| formula | space group | case | method | remark | midgap formation energy [eV] |
|---|---|---|---|---|---|
| lanthanum gold sulfide (La2AuS4) | P2_1/c, no. 14 | Er_Au center, optimal growth conditions for forming the defect | ML-r2SCAN+rVV10 with HSE06 band edges | further charges may be stable | 2.13 |
| barium arsenide (Ba3As14) | P2_1/c, no. 14 | Vac_Ba center, optimal growth conditions for forming the defect | ML-r2SCAN+rVV10 with HSE06 band edges | further charges may be stable | 1.35 |